Estimates, from a fitted model

# ML-estimated θ_D [kelvin]; ML-estimated volume per atom [Å³]; ML-estimated bulk modulus B [GPa]; ML-estimated coefficient of thermal conductivity [W/(m K)]; ML-estimated point of fusion [kelvins]
Ca1 Pt4 Sn12: 190 23.1 90 12 1000
Au5 Pb1 Rb3: 120 29.3 31 13 960
Cr3 K2 P3: 280 20.4 39 5.0 1400
Al9 Gd2 Ru3: 400 16.73 120 13 1700
Cl₀.₆₇In₀.₃₃: 150 29.2 16 1.2 520
Hf₀.₁₆Lu₀.₈₄: 190 28.0 54 14 1800
Ce1 In5 Mn1 Rh3 Sb1: 240 20.3 100 6.8 1300
Be4 Sn9: 270 22.1 60 26 760
IrGa3Ta3: 320 15.87 210 6.6 1900
Ge3 Ni1 Yb2: 260 19.00 90 9 1400
In₀.₁₈TeSn₀.₈₂: 190 31.6 38 1.8 920
YbIr2In: 220 17.56 170 27 1900
Nb1 Ni2 Si1: 300 12.65 200 10 1700
Co4 Dy3 Ga20 Sc1: 370 16.96 100 36 1300
Ba₀.₇₁K₀.₂₉SbO₃: 430 14.87 120 2.4 1600
Cs1 N1 S1 Ti1: 260 22.7 51 2.5 1400